amorphous Fe78Si22 oxide
functional: ML-r2SCAN with HSE06's shift
remark: a learned potential made the glass; this method failed a lab check
estimated Tauc gap: 4.1 eV

Zr0.51Sc0.49O0.669N0.724 glass
functional: ML-r2SCAN with HSE06's shift
remark: a learned potential made the glass; this method failed a lab check
estimated Tauc gap: 3.1 eV

85.7TiO2·14.3Nb2O5 glass
functional: ML-r2SCAN with HSE06's shift
remark: a learned potential made the glass; this method failed a lab check
estimated Tauc gap: 4.0 eV

65.9HfO2·8.1Ta2O5·14.1ZrO2·11.9TiO2 glass
functional: ML-r2SCAN with HSE06's shift
remark: a learned potential made the glass; this method failed a lab check
estimated Tauc gap: 4.5 eV

amorphous P65Si35 oxynitride with 19% N
functional: ML-r2SCAN with HSE06's shift
remark: a learned potential made the glass; this method failed a lab check
estimated Tauc gap: 6.1 eV

Ge25As55Te20 glass
functional: ML-r2SCAN with HSE06's shift
remark: a learned potential made the glass; this method failed a lab check
estimated Tauc gap: 0.6 eV

amorphous Si57Zr21B18Fe4 oxide
functional: ML-r2SCAN with HSE06's shift
remark: a learned potential made the glass; this method failed a lab check
estimated Tauc gap: 5.7 eV

amorphous B42Y35Mo23 oxynitride with 32% N
functional: ML-r2SCAN with HSE06's shift
remark: a learned potential made the glass; this method failed a lab check
estimated Tauc gap: 3.5 eV